Formula & Theory & Remark & Ideal work of separation (W_sep) [J/m^2] \\
\hline
cubic SrPd2 (100) on cubic SrS (100) & ML-r²SCAN+rVV10 & this method failed a lab check & 1.05 \\
tetragonal CdGeAs2 (101) on cubic CaF2 (111) & ML-r²SCAN+rVV10 & this method failed a lab check & 0.27 \\
cubic LaTe (100) on tetragonal TiAl (110) & ML-r²SCAN+rVV10 & this method failed a lab check & 1.43 \\
orthorhombic Si2N2O (100) on cubic MgTe2 (100) & ML-r²SCAN+rVV10 & this method failed a lab check & 1.85 \\